Machine-learning estimates, not calculations

Compound & Space group & Case & Theory & Remark & Result \\
\hline
wurtzite GaN & - & Cd on Ga's site next to Ti on Ga's site & estimated HSE06 & shallow levels aren't counted & ε(+1/0) above the valence band maximum 0.06 eV \\
4H-SiC & P63mc & F on C's site next to interstitial Ni & ML-estimated HSE06 & shallow levels aren't counted & (+1/0) level measured from the valence band maximum 2.26 eV \\